# Learned estimates of DFT results for real and hypothetical materials

We ran ML-r2SCAN on AuSr₂Tb₂ (space group No. 123) and found that its unscreened plasma frequency is 2.46 eV.

We ran ML-r2SCAN+rVV10 on Ta₅Ge₅Mo₇S₂ (space group No. 216) and found that its unscreened plasma frequency is 2.09 eV.

We ran ML-r2SCAN on PdGe₄ (space group No. 114) and found that its unscreened plasma frequency is 4.09 eV.

We ran ML-r2SCAN on Ti₇Ni₃Mo₃P₂Ru₃ (space group No. 123) and found that its unscreened plasma frequency is 2.72 eV.

When Zn₂Ru₂LaB (space group No. 123) is calculated with ML-r2SCAN, the unscreened plasma frequency is 3.23 eV.

We ran ML-r2SCAN on YbCdV (space group P-62m) and found that its unscreened plasma frequency is 1.87 eV.

We ran ML-r2SCAN on Ag₃Ti₉Ba (space group No. 12) and found that its unscreened plasma frequency is 1.84 eV.

We ran ML-r2SCAN on Ce₂Cu₂Sb₃Pt₃ (space group No. 146) and found that its unscreened plasma frequency is 1.98 eV.

When AuCu₃In₂Al₂Hf (space group No. 7) is calculated with ML-r2SCAN, the unscreened plasma frequency is 3.99 eV.

When Ga₃Lu₂ (space group No. 71) is calculated with ML-r2SCAN, from the Fermi surface, the mean plasma frequency is 4.47 eV.

When Lu₃Ge (space group No. 147) is calculated with ML-r2SCAN, the unscreened plasma frequency is 1.67 eV.

When SnZn₂Mg₆ (space group No. 71) is calculated with ML-r2SCAN, the unscreened plasma frequency is 4.93 eV.